| Crystal | Symmetry | Functional | Long-wavelength birefringence |
|---|---|---|---|
| SrAl2Cl8 | P2/c | ML-r2SCAN+rVV10 shifted to the HSE06 gap | 0.0123 |